A fitted model's guesses for real and hypothetical materials (not first-principles results).

[ML-DFT-r2SCAN] MgGa₄Al [F4̄3m]: E_form = 0.1 eV per atom
[ML-r²SCAN+rVV10] Ti5Sb4Se [Immm]: E_form = -0.7 eV per atom
[ML-r²SCAN+rVV10] SrCa₂F₆ [P3̄m1]: E_form = -3.9 eV per atom
[ML-DFT-r2SCAN] LiCo₄S₁₂ [Im3̄]: E_form = -0.4 eV per atom
[ML-DFT-r2SCAN] Zr7Ta2Zn3Ge6C6 [P4/nmm]: E_form = -0.7 eV per atom
[ML-DFT-r2SCAN] ZrGaCo14Pt3Rh [I-4m2]: E_form = -0.1 eV per atom
[ML-HSE06+D3] KBrCl2 [P63/mmc]: E_form = -1.1 eV per atom
[ML-DFT-r2SCAN] Ca2Ga3Sn3 [Pmmm]: E_form = -0.3 eV per atom
[ML-DFT-r2SCAN] CdGa₂Se₃S [P1]: E_form = -0.8 eV per atom
[ML-DFT-r2SCAN] Y11OsF36 [P1]: E_form = -3.9 eV per atom
[ML-DFT-PBEsol] Pt₉Ag₁₇Ge [R3m]: E_form = 0.0 eV per atom
[ML-DFT-r2SCAN] TiPdCu [I4mm]: E_form = -0.4 eV per atom
[ML-r²SCAN+rVV10] Dy(H₂VO₂)₃ [C2/m]: E_form = -1.8 eV per atom
[ML-DFT-r2SCAN] ScCo₂Ni₆GeRh₂ [Pm]: E_form = -0.2 eV per atom
[ML-DFT-r2SCAN] BaAl₂CdCu₄GeAs₆ [P4/mmm]: E_form = -0.3 eV per atom
[ML-r²SCAN+rVV10] Gd3Y21Mn8F8 [Fmm2]: E_form = -1.2 eV per atom